Neural-network predictions for materials that may not exist (not calculations):

When the RuB₂/InGaAs₂(001) interface is calculated with ML-r2SCAN with HSE06 band edges (remark: this method failed a lab check), the n-type SBH is -0.1 eV.
When R-3m LaCuO2(11-20) on P42/mnm ZnF2(100) is calculated with ML-r2SCAN+rVV10 with HSE06 band edges, the valence band offset of LaCuO₂ with respect to ZnF₂ is 3.9 eV.
When monoclinic C₆H₄Cs₂N₂NiO (space group P2/c) is calculated with ML-HSE06 hybrid DFT, the electronic dielectric constant is 2.8.
When a (001)-oriented surface of orthorhombic YCoAl₄ intermetallic (space group Cmcm) is calculated with ML-r2SCAN meta-GGA, the E_surf is 1.5 J m-2.
When tetragonal beryllium cobalt boride (Be₂Co₅B₄) (space group P4₂/nmc) is calculated with ML-r2SCAN meta-GGA, the plasma frequency is 2.8 eV.
We ran ML-r2SCAN meta-GGA on orthorhombic calcium beryllium oxide (Ca₂BeO₃) (space group Imm2) and found that its clamped-ion permittivity ε∞ computed with the r2SCAN functional is 3.3.
When amorphous As₃₁Sb₁₆Se₃₉Te₁₄ is calculated with ML-r2SCAN+D3 (remark: a learned potential made the glass), the formation energy per atom is 0.0 eV per atom.
When monoclinic NbAl₄ intermetallic (space group C2/c) is calculated with ML-r2SCAN meta-GGA, the plasma frequency is 3.3 eV.
We ran ML-r2SCAN meta-GGA on tetragonal beryllium palladium telluride (Be₅PdTe₆) (space group P4₂/mmc) (at 300 K) and found that its isotopically pure lattice thermal conductivity is 30 W/m·K.
We ran ML-r2SCAN meta-GGA on Ni with K in solid solution (400 K) and found that its grain-boundary segregation free energy ΔG_seg is -2.0 eV.
When the junction between Ge₀.₂₁₈₇₅Si₀.₇₈₁₂₅ and Ge₀.₃₄₃₇₅Al₀.₆₅₆₂₅ on a (001) Ge substrate is calculated with ML-HSE06 + SOC (remark: this method failed a lab check), the conduction band offset of Al₀.₆₅₆₂₅Ge₀.₃₄₃₇₅ with respect to Si₀.₇₈₁₂₅Ge₀.₂₁₈₇₅ is 0.4 eV.
When monoclinic ordered Cs₀.₅Li₀.₅Br (space group C2/c) is calculated with ML-r2SCAN+rVV10, the shear modulus G is 6 GPa.
When hexagonal HfPr₃P₂F₇ (space group P6₃/mmc) is calculated with ML-r2SCAN meta-GGA, the static k value is 25.
When monolayer HfS2 on Ti2CCl2 is calculated with ML-r2SCAN+rVV10, the unrelaxed work of adhesion is 0.2 J m-2.
When tetragonal copper zinc selenide (Cu₅ZnSe₄) (space group P4̄) is calculated with ML-r2SCAN meta-GGA, the formation enthalpy is -0.3 eV per atom.
When the HfPd₃/O-terminated diamond(110) interface is calculated with ML-r2SCAN with HSE06 band edges (remark: this method failed a lab check), the n-type SBH is 3.4 eV.
We ran ML-HSE06 hybrid DFT on triclinic Au₈H₁₈O₁₂Ni (space group P1̄) and found that its estimated band gap is 1.5 eV.
When CaAl8Zn7As7P (space group P21) is calculated with ML-r2SCAN meta-GGA, the conduction-band effective mass is 0.4 mₑ.
We ran ML-r2SCAN+U on a (100)-oriented surface of monoclinic strontium platinum tin oxide (Sr₂PtSnO₆) (space group C2/m) (from the bulk band edges) and found that its ionization potential is 3.7 eV.
When a (001)-oriented surface of tetragonal yttrium scandium silicide (YSc₂Si₂) (space group P4/mmm) is calculated with ML-r2SCAN meta-GGA, the electron work function is 3.0 eV.
When tetragonal Mg₅Cr₄Ca intermetallic (space group P4/mmm) is calculated with ML-HSE06 hybrid DFT, the estimated band gap is 0.0 eV.
When a SrSe(100)/ScAlN₂(010) [wurtzite (10-10)] junction, lattice match 2 is calculated with ML-r2SCAN+rVV10 (remark: this method failed a lab check), the work of interfacial separation is 0.9 J m-2.
We ran ML-r2SCAN+rVV10 on Si-terminated CoSi(111) covered by Pb(001) (remark: this method failed a lab check) and found that its work of separation (WoS) is 1.6 J m-2.
We ran ML-HSE06 hybrid DFT on a (210)-oriented surface of orthorhombic barium calcium silicide (BaCaSi) (space group Pnma) (from the bulk band edges) and found that its ionization potential is 3.0 eV.
When orthorhombic thallium gallium nitride (TlGa₂N₃) (space group Cmc2₁) is calculated with ML-HSE06 hybrid DFT, the estimated band gap is 1.3 eV.
We ran ML-r2SCAN with HSE06 band edges on Mg3La on AlGaN2(10-10) (remark: this method failed a lab check) and found that its n-type SBH is 1.7 eV.
When the (100) surface of Pa2SbSi2 (space group P4/mbm) is calculated with ML-r2SCAN meta-GGA, the electron work function is 4.0 eV.
We ran ML-r2SCAN meta-GGA on the (110) surface of Y4N (space group Cmce) and found that its electron work function is 3.1 eV.
We ran ML-DD-RSH-CAM on O vacancy in YMoO3 (space group R3c) (remark: further charges may be stable) and found that its (1+/0) defect level above the top of the valence band is 1.9 eV.
We ran ML-r2SCAN meta-GGA on Ca2AgGa (space group Amm2) and found that its formation enthalpy is -0.4 eV per atom.
We ran ML-r2SCAN+rVV10 on a (100)-oriented surface of tetragonal In₃AgAs₂Te₂ (space group P4̄m2) and found that its E_surf is 0.5 J m-2.
When hexagonal Ni₃Zn intermetallic (space group P6₃/mmc) is calculated with ML-DFT (PBEsol), the incompressibility is 202 GPa.